melt-quenched amorphous Te-As-Si (35 at.% As and 16 at.% Si, balance Te) was studied in ML-r²SCAN+rVV10 (remark: a learned potential made the glass), where its Young's modulus of elasticity equals 19 GPa.
Within ML-r²SCAN+rVV10, melt-quenched amorphous tantalum lanthanum aluminum oxide (La/(Ta+La+Al) = 0.36, Al/(Ta+La+Al) = 0.17) (remark: a learned potential made the glass) is found to have a Young's modulus of elasticity of 91 GPa.
amorphous Bi60Ge40 oxide was studied in ML-r²SCAN+rVV10 (remark: a learned potential made the glass), where its Young's modulus of elasticity equals 51 GPa.
Within ML-r2SCAN, a-Fe-Hf-Co (6 at.% Hf and 5 at.% Co, balance Fe) (remark: a learned potential made the glass; the modulus is about 15% above a fully relaxed glass's) is found to have a Young's modulus of elasticity of 145 GPa.
Within ML-r²SCAN+rVV10, melt-quenched amorphous MgON (55.6 at.% Mg, 22.2 at.% O and 22.2 at.% N) (remark: a learned potential made the glass) is found to have a Young's modulus of elasticity of 110 GPa.
amorphous Ga41Si35Zn24 oxide was studied in ML-r²SCAN+rVV10 (remark: a learned potential made the glass), where its Young's modulus of elasticity equals 82 GPa.
melt-quenched amorphous Te-Ge-O (cation ratio Te:Ge = 74:26) was studied in ML-r²SCAN+rVV10 (remark: a learned potential made the glass), where its Young's modulus of elasticity equals 49 GPa.
melt-quenched amorphous Te-Sb-Ge-Se (29 at.% Sb, 28 at.% Ge and 6 at.% Se, balance Te) was studied in ML-r²SCAN+rVV10 (remark: a learned potential made the glass), where its Young's modulus of elasticity equals 28 GPa.